Surrogate-model predictions

compound & functional & work of separation [J/m²] \\
\hline
Pnma Ru2Si(001) on Im-3m K(110) & estimated r2SCAN+rVV10 & 1.38 \\